Neither calculated nor measured, every value below is a machine-learned model's estimate of what the named method would find. Some random noise has been added.

As for an extra vanadium atom between lattice sites attached to a vacant site bordered by two As in substitutional positions in diamond cubic Si (Fd-3m), the incremental binding energy (separate cluster and interstitial minus the combined complex, all neutral) with ML-predicted HSE comes out at 2.6 eV.
When a vacancy–La defect pair (V_Ge–La_Ge) in tetragonal GeO2 is treated with ML-predicted HSE, the E_b for neutral pair from neutral constituents (positive = bound) is 2.27 eV.
Entry for V(110) on paratellurite-structured TeO2(101) with a sheet density of 2.3e14 O atoms per cm² trapped beneath the film (remark: not checked against measurements): ML-predicted r²SCAN relaxed interfacial work of separation = 4.09 J m⁻².
ML-predicted HSE complex binding energy for neutral defects (positive = bound) for a complex of nickel at an interstitial site and nickel at an interstitial site in rutile SnO2: 0.1 eV.
The ML-predicted HSE result for the binding energy Eb (neutral defects, isolated defects minus complex) of S on Ge's site next to interstitial W in zinc-blende SiGe (F-43m, an ordered alloy) is about 1.1 eV.
For a single Bi3GaV defect in Si (remark: all defects neutral), the total cluster binding energy at the ML-predicted HSE level of theory is 7.0 eV.
The predicted segregation energy per atom (most stable interface position minus a position inside the semiconductor) for P on the Si sublattice at the interface of Si(100) with an overlayer of Tl (hcp) (remark: an idealized interface), using ML-predicted r²SCAN, is -0.7 eV.
